Na2Ca(PO4)(OH) (P21/c); ML-r²SCAN; vibrational contribution to the free energy at 298 K 70 meV per atom